Machine-learning estimates, not calculations

Task: estimate the estimated r2SCAN+rVV10 result for a niobium-germanium (111)/titanium trialuminide (101) stack.
Answer: ideal work of separation (W_sep) 3.82 J/m2

Task: estimate the estimated r2SCAN+rVV10 result for the interface between rhodium (111) and silicon nitride (10−10) (β-silicon nitride structure) (remark: this method failed its lab check).
Answer: separation work 2.75 J/m2

Q: What does estimated r2SCAN+rVV10 give for a chromium tetraboride (101)/molybdenum trioxide (100) stack (remark: this method failed a lab check: work of separation)?
A: The ideal work of separation (W_sep) is 1.79 J/m2.

Q: What does estimated r2SCAN+rVV10 give for a nickel antimonide (0001)/hexagonal cobalt (0001) stack?
A: The ideal work of separation (W_sep) is 3.43 J/m2.

Q: What does estimated r2SCAN+rVV10 give for a lanthanum tantalate (100)/lead selenide (110) stack?
A: The ideal work of separation (W_sep) is 0.58 J/m2.

Task: estimate the estimated r2SCAN+rVV10 result for a niobium monoboride (001)/silver gallium sulfide (110) stack (remark: this method failed a lab check: work of separation).
Answer: ideal work of separation (W_sep) 2.11 J/m2

Q: What does estimated r2SCAN+rVV10 give for Pm-3m SrTiO3(100) on P-4m2 InGaSb2(001) [zincblende (100)]?
A: The ideal work of separation (W_sep) is 0.82 J/m2.

Task: estimate the estimated r2SCAN+rVV10 result for a PdCoO2 (0001)/niobium digermanide (10-11) stack.
Answer: ideal work of separation (W_sep) 4.35 J/m2

Task: estimate the estimated r2SCAN+rVV10 result for a zirconium monosilicide (010)/erbium (10-10) stack.
Answer: ideal work of separation (W_sep) 2.9 J/m2

Q: What does estimated r2SCAN+rVV10 give for a Sb2Te (0001)/Zr2Se (100) stack?
A: The ideal work of separation (W_sep) is 1.41 J/m2.

Q: What does estimated r2SCAN+rVV10 give for a Ti6O (10-10)/hexagonal gallium nitride (10-10) stack (remark: this method failed a lab check: work of separation)?
A: The ideal work of separation (W_sep) is 3.61 J/m2.

Q: What does estimated r2SCAN+rVV10 give for Pmn21 Ag3PSe4(010) on P-421m BaS3(100)?
A: The ideal work of separation (W_sep) is 0.62 J/m2.

Q: What does estimated r2SCAN+rVV10 give for an A15 tungsten (111)/PdGa (111) stack?
A: The ideal work of separation (W_sep) is 4.97 J/m2.

Q: What does estimated r2SCAN+rVV10 give for a silver (110)/Co2AlSi2 (0001) stack?
A: The ideal work of separation (W_sep) is 1.99 J/m2.

Q: What does estimated r2SCAN+rVV10 give for P63/mmc Zr3Al3C5(0001) on P63/mmc Er(10-10)?
A: The ideal work of separation (W_sep) is 3.09 J/m2.

Q: What does estimated r2SCAN+rVV10 give for F-43m NbRuSb(110) on Fd-3m MgSc2S4(110)?
A: The ideal work of separation (W_sep) is 1.54 J/m2.

Q: What does estimated r2SCAN+rVV10 give for Pm-3m TiRu(100) on R-3m Sb(0001)?
A: The ideal work of separation (W_sep) is 2.64 J/m2.

Q: What does estimated r2SCAN+rVV10 give for I-4 ZnAl2Te4(100) on P63/mmc WSe2(0001)?
A: The ideal work of separation (W_sep) is 0.19 J/m2.

Task: estimate the estimated r2SCAN+rVV10 result for the interface between zinc (0001) and lanthanum indate (010) (orthorhombic perovskite type) (remark: this method failed a lab check: a work of adhesion's change between two substrates).
Answer: separation work 1.75 J/m2

Task: estimate the estimated r2SCAN+rVV10 result for a SrNbO3 (100)/Co2FeAl (110) stack.
Answer: ideal work of separation (W_sep) 2.78 J/m2

Q: What does estimated r2SCAN+rVV10 give for a Ti6O (0001)/tetragonal molybdenum dioxide (101) stack?
A: The ideal work of separation (W_sep) is 5.14 J/m2.

Q: What does estimated r2SCAN+rVV10 give for a trinickel silicide (110)/beryllium (10-10) stack?
A: The ideal work of separation (W_sep) is 5.45 J/m2.

Task: estimate the estimated r2SCAN+rVV10 result for the interface between cerium (001) and V-terminated trivanadium silicide (001) (A15 type) (remark: this method has passed no lab check, and failed one on pairs that react).
Answer: separation work 3.09 J/m2

Task: estimate the estimated r2SCAN+rVV10 result for the interface between Pt3Sn (111) and calcium fluoride (110) (fluorite type) (remark: this method failed a lab check: a work of adhesion's change between two substrates).
Answer: separation work 0.57 J/m2